Estimated by a model fitted to DFT

At the ML-estimated r2SCAN+rVV10 level, the orthorhombic PtF4(100)/wurtzite-derived Zn2PN3(100) interface shows a work of separation W_sep of 1.4 J/m².
According to ML-estimated r2SCAN+rVV10, the cubic Nb3Sn(100)/monoclinic NbTe2(20-1) interface has a work of separation W_sep of 1.87 J/m².
According to ML-estimated r2SCAN+rVV10, the zircon-type GdVO4(110)/tetragonal RbAlF4(100) interface has a work of separation W_sep of 0.98 J/m².
According to ML-estimated r2SCAN+rVV10, Fm-3m ZrC(100) on I4/mmm Ba2PbO4(001) (remark: this method failed a lab check: work of separation) has a work of separation W_sep of 1.36 J/m².